These calculated values have been blurred a little, so none is exact

HfO2, -6 state of vacancy-assisted Mg on Hf sites (with V_Hf), polar orthorhombic by approximate r2SCAN (remark: The guest and the vacancy have formal charges of one sign, so they may repel, and be kept together only by the definition) -> diffusion barrier (along [0 0 1]) 2.33 eV
3C-SiC, nearest-neighbour configuration of an empty C lattice site and a single C vacancy by approximate HSE06 -> reaction energy gain for v_C(+2) + v_C(+2) → v_C–v_C(+4) -1.45 eV
silicon, interstitial H atom carrying total charge +1 by approximate HSE06 -> energy barrier for diffusion (excluding formation) (in all three dimensions) 0.06 eV
monoclinic ZrO2 (P21/c), Mg on Zr's site next to Y on Zr's site by approximate HSE06 -> E(-1/-3) − E_VBM 1.05 eV
wurtzite GaN, 1NN complex of substitutional As on the N site with a single Ga interstitial by approximate HSE06 -> ε(+3/+1) − E_V 2.01 eV
α-Al2O3, Hf substituting for Al with Cl on the O sublattice as its nearest neighbour by approximate HSE06 (remark: the host may rearrange around Cl_O–Hf_Al(-2); the host may rearrange around Cl_O(-1)) -> binding energy (positive if they attract) (Cl_O(-1) + Hf_Al(-1) → Cl_O–Hf_Al(-2)) 1.1 eV
hexagonal La2O3, substitutional Hf on the La site immediately neighbouring a vacancy on the O sublattice by approximate HSE06 -> +3/+2 level, VBM-referenced 4.29 eV